{"compound": "Mg2OF5", "space_group": "C2/m, No. 12", "method": "ML-r2SCAN", "remark": "without LO-TO splitting", "highest optical phonon frequency at Γ [cm^-1]": 1301}
{"compound": "crystalline V3Mo/a-HfO2 gate stack", "method": "ML-r2SCAN", "remark": "a learned potential made the glass", "work of separation W_sep without relaxation [J/m²]": 3.41}
{"compound": "InSb with an a-Hf0.8In0.2O1.38N0.35 overlayer", "method": "ML-r2SCAN with hybrid band edges", "remark": "a learned potential made the glass; this method failed a lab check", "conduction band offset E_c(insulator) − E_c(semiconductor) [eV]": 2.30}
{"compound": "(010)-oriented CaZr surface", "space_group": "Cmcm, No. 63", "method": "ML-r2SCAN", "WF [eV]": 2.75}